Machine-learning estimates, not calculations

| Compound | Symmetry | System | Method | Result |
|---|---|---|---|---|
| rock-salt MgO | - | Pt(i), q = +2 | ML-predicted HSE06 | long-range migration barrier 1.25 eV |
| bulk 2H-WS2 | - | diffusing Br interstitials carrying total charge +1 | ML-predicted r2SCAN | migration barrier 0.76 eV |
| ZnTe | F-43m | interstitial Br carrying total charge +3, zinc-blende | estimated HSE06 | energy barrier for diffusion (excluding formation) 1 eV |
| WSe2 | - | Cr_i^+3, bulk 2H | ML-estimated HSE06 | migration barrier 1.3 eV |
| Sc2O3 | - | Br_int, q = +1, bixbyite | surrogate HSE06 | migration barrier 1.44 eV |
| polar orthorhombic HfO2 | - | interstitial B atom in charge state +1 | ML-r2SCAN | migration barrier 1.17 eV |
| ZnSe | F-43m | Ta_Zn bound to a nearest-neighbour Zn vacancy with charge +1, zinc-blende | ML-predicted HSE06 | energy barrier for diffusion (excluding formation) 1.74 eV |
| SiC | - | Hf atom at an interstitial site with charge +1, 4H | ML-predicted HSE06 | migration barrier 2.17 eV |
| orthorhombic YF3 | - | +4 state of the interstitial Hf atom | estimated r2SCAN | diffusion barrier 2.25 eV |
| Si | - | Br(i) in the -1 charge state, diamond-cubic | surrogate r2SCAN | long-range migration barrier 1.08 eV |
| bcc W | - | Cd_W bound to a nearest-neighbour W vacancy | surrogate r2SCAN | activation energy for migration 2.09 eV |
| fluorite-type CaF2 | Fm-3m | vanadium diffusing interstitially, 5+ charge state | ML-predicted HSE06 hybrid DFT | migration barrier 2.47 eV |